Formula  Space group  Case  Functional  Result
AsMg2P3Si2  C2, monoclinic  at 300 kelvin  ML-r2SCAN meta-GGA  lattice contribution to thermal conductivity in the isotopically pure limit 19.8 W/mK
HfPb2Se6Zr  Pnma, orthorhombic  temperature: 300  ML-r2SCAN+rVV10  Tr(κ_L)/3 of the isotopically pure material at room temperature (BTE, r2SCAN functional) 0.73 W/mK
O5SnW  C2/c, monoclinic  at 300 kelvin  ML-r2SCAN meta-GGA  lattice contribution to thermal conductivity in the isotopically pure limit 5.0 W/mK
N10O3Sn9  P63, hexagonal  -  ML-r2SCAN meta-GGA  Tr(κ_L)/3 of the isotopically pure material at room temperature (BTE, r2SCAN functional) 17.1 W/mK
C10H18O6  P21/c, monoclinic  -  ML-r2SCAN meta-GGA  Tr(κ_L)/3 of the isotopically pure material at room temperature (BTE, r2SCAN functional) 1.66 W/mK
Ca2PbTe3  I4/mmm  temperature: 300  ML-r2SCAN meta-GGA  Tr(κ_L)/3 of the isotopically pure material at room temperature (BTE, r2SCAN functional) 2.81 W/mK
Li12MnO7  R-3m  at 300 K  ML-r2SCAN+U  lattice contribution to thermal conductivity in the isotopically pure limit 5.6 W/mK
Zn2SnGeP4  P21  at 300 K  ML-r2SCAN meta-GGA  lattice contribution to thermal conductivity in the isotopically pure limit 34 W/mK
NaSr3GeSe3  I-43m  -  ML-r2SCAN+rVV10  Tr(κ_L)/3 of the isotopically pure material at room temperature (BTE, r2SCAN functional) 2.59 W/mK
Ga4Sb2SeSi  I-42m, tetragonal  -  ML-r2SCAN+rVV10  Tr(κ_L)/3 of the isotopically pure material at room temperature (BTE, r2SCAN functional) 10.3 W/mK
Ca6Sb2AsP  P21/c  at 300 K  ML-r2SCAN+rVV10  lattice contribution to thermal conductivity in the isotopically pure limit 1.05 W/mK
Er2O11Se4  C2/c, monoclinic  at 300 kelvin  ML-r2SCAN meta-GGA  lattice contribution to thermal conductivity in the isotopically pure limit 2.14 W/mK